compound  symmetry  case  theory  result
Cd1 S3 Se1 Sr1 Zn2  C2/c  -  ML-r2SCAN+rVV10  r2SCAN-BTE orientationally averaged lattice thermal conductivity at 300 K in the isotopically pure limit 1.91 W m⁻¹ K⁻¹
Cu2 Ge1 Se3 Te1 Zn1  Cm  T = 300 K  ML-r2SCAN+rVV10  isotopically pure κph 6.6 W m⁻¹ K⁻¹